All results below come from a machine-learned surrogate that estimates what the named method would give; none is a calculation or measurement. Some random noise has been added.

The relaxed separation work for the Co(0001)-on-Ti-terminated tetragonal perovskite-structured PbTiO3(100) interface carrying chromium impurities at 6.1e14 cm⁻² (remark: this method failed a lab check: a work of adhesion's change between two substrates), according to ML-predicted r2SCAN+rVV10, is about 2.1 J/m^2.
Result for Sᵢ-Y_{Ge} in zinc-blende Si₀.₅Ge₀.₅ (F-43m, long-range-ordered alloy), ML-predicted HSE06 level, E_b for neutral pair from neutral constituents (isolated defects minus complex): 2.41 eV.
Within ML-predicted r2SCAN+rVV10, the relaxed work of adhesion for CuZn(110) on K2NiF4-structured Sr2TiO4(001) with 11.1 atoms/nm² of fluorine between them (remark: this method failed a lab check: a work of adhesion's change between two substrates) comes to 1.4 J/m^2.
Note on an interface holding 11.0 atoms/nm² of sulfur between Rh(001) and HfO2(001) (tetragonal zirconia type) (remark: this method failed a lab check: a work of adhesion's change between two substrates): relaxed adhesion energy (work per area to split the interface, minimized over which surface keeps the impurity) with ML-predicted r2SCAN+rVV10 is 0.4 J/m^2.
With exchange and correlation described by ML-predicted r2SCAN, the interface segregation energy (lowest-energy interface site minus semiconductor bulk site) for the a-HfSiO4/Si(001) heterointerface hosting tellurium occupying one Si site (remark: an idealized interface; a learned potential made the glass) is -0.3 eV.
System: the (V_O–H_O) defect complex in fluorite CeO2; functional: ML-predicted HSE06; binding energy (positive if they attract) (between neutral defects): 1.73 eV.
The table lists the ML-predicted r2SCAN segregation energy (energy change on moving the dopant from inside the semiconductor to its most stable interface site) for a single carbon interstitial sitting between the V film and the Si(110) surface (remark: an idealized interface) as about -2.39 eV.
The ML-predicted r2SCAN segregation energy (minimum dopant energy over interface sites minus its energy within the semiconductor) for a substitutional tin atom at the plane of contact between V2C and Si(001) (remark: an idealized interface) is -0.5 eV.
Result for the Ba_Ca–Hᵢ pair in cubic calcium fluoride, ML-predicted HSE06 level, pairing energy (positive if bound) for neutral pair from neutral constituents: 1.5 eV.
Turning to C on O's site next to Ga on Y's site in cubic Y2O3 (Ia-3), the ML-predicted HSE06 pair binding energy for neutral pair from neutral constituents (energy released on pairing) amounts to about 1.5 eV.
The minimum segregation energy (interface minus semiconductor interior, at the most favourable site) for substitutional bismuth on the Si site at the interface of a-Al2Hf2O7 on Si(001) (remark: an idealized interface; a learned potential made the glass), according to ML-predicted r2SCAN, is 0.20 eV.
Density functional theory with ML-predicted r2SCAN+rVV10 puts the film-substrate work of separation (including relaxation, with the impurity remaining on the surface where it is more stable) for fluorite-structured CdF2(111) covered first with 8.0e14 nitrogen atoms per square centimetre and then with Pd(001) (remark: this method failed a lab check: a work of adhesion's change between two substrates) at about 0.6 J/m^2.
